Estimates from a network trained on simulations (not first-principles results):

With ML-r2SCAN+rVV10, we obtain for N16H16SrO10S (space group C2, monoclinic) an effective mass of holes of 13.7 mₑ.

Calculations on Rb4Bi2O5 (space group Cm) with ML-r2SCAN yield an effective mass of holes of 9.0 mₑ.

Calculations on CsTlB2Cl8 (space group R-3, rhombohedral) with ML-r2SCAN+rVV10 yield an effective mass of holes of 6.3 mₑ.

Calculations on PbHBr2 (space group C2/m) with ML-r2SCAN+rVV10 yield an effective mass of holes of 1.12 mₑ.